Estimates, from a fitted model

# ML-estimated thermal conductivity k [W/(cm K)]
Cu0.39Ca0.61F2 is 0.0338
KCu0.1Ag2.9Se2 is 0.00315
LiNb0.9V0.1O3 is 0.0320
BaNi2F6 [P-31m] is 0.0279
Cs4Tc2PbF16 is 0.0070
ZnAsSe is 0.0443
Yb0.81Sc1.19Si2O7 is 0.051
Zr1.12Ir0.98Sb0.873In0.027 is 0.070